Machine-learning estimates, not calculations

## LaCd(110) (Pm3̄m) on Nb₂Se₃(101̄) (P2₁/m)
estimated r²SCAN+rVV10 results
work of separation: 1.63 J/m^2

## P6/mmm HfB2(0001) on 6H SiC(0001)B
estimated r²SCAN+rVV10 results
remark: this method failed a lab check: work of separation
work of separation: 6.39 J/m^2